ML estimates for known or invented materials (not simulated directly).

MnCo4 (#166) was studied in ML-r2SCAN, where its plasma energy equals 6.64 eV.
Within ML-r2SCAN+rVV10, EuAlBi (Pnma) is found to have a plasma energy of 1.38 eV.
Within ML-r2SCAN, SrZr2Al2 (#115) is found to have a plasma energy of 2.17 eV.
Si4Pd3Sn (#25) was studied in ML-r2SCAN, where its plasma energy equals 5.16 eV.
Within ML-r2SCAN, Nb3Co6Bi4B2P3 (#123) is found to have a plasma energy of 3.08 eV.
CsMn14Cu2S24 (#216) was studied in ML-r2SCAN+rVV10, where its plasma energy equals 1.65 eV.
Within ML-r2SCAN, Sr2Ag3Zn4Sn (#115) is found to have a plasma energy of 4.58 eV.
Within ML-r2SCAN, Mn2ZnAl (#123) is found to have a plasma energy of 4.11 eV.
Within ML-r2SCAN, Au6ZnSb (P4/mmm) is found to have a plasma energy of 5.93 eV.
Gd6Sc4TlCu2Pd2 (#127) was studied in ML-r2SCAN, where its plasma energy equals 1.95 eV.
Within ML-r2SCAN, Ca2Sc2Rh2O (#139) is found to have a plasma energy of 2.95 eV.
Y4GaTe2Se (#10) was studied in ML-r2SCAN, where its r2SCAN plasma frequency equals 3.23 eV.
Within ML-r2SCAN+rVV10, Ta2Mn3GaTe6 (#10) is found to have a plasma energy of 1.33 eV.
La8Rh3Ir (#8) was studied in ML-r2SCAN, where its plasma energy equals 2.06 eV.
Sn3YSb3 (#5) was studied in ML-r2SCAN+rVV10, where its plasma energy equals 1.88 eV.
Within ML-r2SCAN, ScSn (#141) is found to have a plasma energy of 2.73 eV.